crystal  space group  theory  remark  κph,min [W m-1 K-1]
Co3Ga3O8  P4332, No. 212  ML-DFT (r2SCAN)  -  1.75
MnAlSn  P4/nmm, No. 129  ML-DFT (r2SCAN)  probably metallic, and in good metals electrons carry most of the heat  0.797
La3LuNiRh8Au3  Cmcm, No. 63  ML-DFT (r2SCAN)  probably metallic, and in good metals electrons carry most of the heat  0.665
Bi6TaS12  R-3, No. 148  ML-DFT (r2SCAN)  probably metallic, and in good metals electrons carry most of the heat  0.386